Neither calculated nor measured, every value below is a machine-learned model's estimate of what the named method would find. Some random noise has been added.

Question: For the nearest-neighbour configuration of substitutional Br on the Si site and a single O atom replacing Si in SiGe (F-43m), what is the binding energy (drop in energy from two distant neutral defects to one neutral pair) in ML-predicted HSE06? Answer: about 1.5 eV.
As for the complex formed when an interstitial Co atom joins a single Al4V defect in Ge (remark: all defects neutral), the interstitial trapping energy with ML-predicted HSE06 comes out at 2.1 eV.
Density functional theory with ML-predicted HSE06 puts the binding energy (energy released when two neutral defects form a neutral pair) for Ta substituting for Si as a nearest neighbour of Pd occupying one Si site in silicon at 2.1 eV.
What does ML-predicted HSE06 give for the binding energy (neutral pair relative to its separate neutral parts, positive if bound) of substitutional Sc on the Si site as a nearest neighbour of one N atom in place of a host Si atom in SiGe, ordered as zinc blende (the real alloy is random)? 1.2 eV.
Modelling the Zr interstitial added to the Be4V complex in Ge (Fd-3m) (remark: all defects neutral) with ML-predicted HSE06, one finds that the stepwise interstitial binding energy is 2.1 eV.
Going by ML-predicted HSE06, the defect binding energy (pair and separate parts all uncharged, positive means bound) for the first-neighbour pair formed by the Se_Si substitutional defect and one N atom in place of a host Si atom in SiGe (F-43m) should be about 1.00 eV.
For reference, the ML-predicted HSE06 attachment energy (one extra neutral interstitial joining a neutral cluster, positive if bound) for the Na_i defect added to a vacancy whose nearest neighbours include two C in Ge (Fd-3m) is about 3.4 eV.
